Estimates, from a fitted model

Columns: ML-estimated band gap energy [electron volts]; ML-estimated zero-frequency dielectric constant; ML-estimated energy of formation [eV/atom]; ML-estimated bulk modulus [GPa]; ML-estimated volume per atom [Å^3]
Ba1.9Ca0.1CdB6O12 is 4.6, 7.3, -2.75, 48.3, 12.14
Zn0.8Mg0.2Se is 2.9, 9, -0.99, 61, 23.4
Ag0.32Cu7.68S6Si is 1.9, 12, -0.37, 88, 16.00
Sr2NiWS6 (Fm-3m) is 0.9, 19, -1.29, 65, 20.7
Er0.97Nd0.03BiW2O9 is 3.3, 26, -2.40, 102, 13.73
Mg3Rb2Te4 is 3.1, 9, -1.18, 21.1, 35.3
Rb0.75Cs0.25BiSe2 is 0.9, 35, -0.78, 31.6, 32.9
Ga0.97In0.03P is 2.3, 11, -0.51, 85, 20.5